Calculated results with some random noise added

We ran approximate HSE06 on a C atom occupying an O site next to Sn substituting for Ga in β-Ga2O3 (space group C2/m) and found that its binding energy (positive if they attract) (C_O(0) + Sn_Ga(+1) → C_O–Sn_Ga(+1)) is 0.53 eV.
When Ti on Al's site next to interstitial H in α-Al2O3 is calculated with approximate HSE06, the binding energy with pair and constituents neutral is 1.61 eV.
We ran approximate HSE06 on one Y atom in place of a host Hf atom and substitutional W on the Hf site side by side in Hf0.5Zr0.5O2 in hafnia's polar orthorhombic form, with Hf and Zr in alternate (001) planes (remark: some electrons of W_Hf–Y_Hf(-5) may be the host's own; W_Hf–Y_Hf(-5) may not be converged; some electrons of W_Hf(-6) may be the host's own; W_Hf(-6) may not be converged; the host may rearrange around W_Hf(-6)) and found that its binding energy with the Fermi level at the conduction band's bottom is -0.24 eV.
We ran approximate HSE06 on In on Hf's site next to Ti on Hf's site in monoclinic HfO2 and found that its stabilization energy of the pair in In_Hf(-1) + Ti_Hf(-2) → In_Hf–Ti_Hf(-3) is -0.52 eV.
When Ca on the Ga sublattice and interstitial F side by side in wurtzite GaN is calculated with approximate HSE06 (remark: Ca_Ga–F_i(+1) can rearrange into a lower defect; Ca_Ga–F_i can rearrange into a lower defect; F_i can rearrange into a lower defect), the association energy for Ca_Ga(0) + F_i(+1) → Ca_Ga–F_i(+1) is 0.56 eV.
When Hf substituting for Si next to a vacant Si site in quartz (SiO2) (space group P3221) is calculated with approximate HSE06 (remark: Hf_Si–v_Si(-4) can rearrange into a lower defect; Hf_Si–v_Si(-4) has rearranged away from the named sites; Hf_Si–v_Si(-4) may not be converged; Hf_Si–v_Si can rearrange into a lower defect; v_Si(-4) may not be converged), the Fermi-level-dependent binding energy at the conduction band's bottom is 1.56 eV.
When an O atom at an interstitial site beside interstitial H in diamond-cubic Ge (space group Fd-3m) is calculated with approximate HSE06, the binding energy (positive if they attract) (between neutral defects) is 0.75 eV.
When a single Ga atom replacing As immediately neighbouring C occupying one As site in ZB GaAs is calculated with approximate HSE06, the binding energy (positive if they attract) (C_As(-1) + Ga_As(-1) → C_As–Ga_As(-2)) is 0.14 eV.
We ran approximate HSE06 on interstitial H beside a Ge atom occupying a Si site in 4H-SiC (space group P63mc) and found that its association energy for Ge_Si(0) + H_i(-1) → Ge_Si–H_i(-1) is -0.14 eV.
When substitutional Se on the Si site and one Cl atom in an interstitial position side by side in Si-I is calculated with approximate HSE06, the binding energy in the neutral charge state is 1.2 eV.
When Al substituting for Sn next to a F atom occupying an O site in rutile SnO2 is calculated with approximate HSE06, the binding energy associated with Al_Sn(0) + F_O(+1) → Al_Sn–F_O(+1) is 0.82 eV.
When a nearest-neighbor pair of a V_O vacancy and substitutional Al on the Zr sublattice in monoclinic ZrO2 is calculated with approximate HSE06 (remark: the host may rearrange around Al_Zr(+1)), the pair binding energy for a Fermi level at the host's own trapped hole's level is 0.73 eV.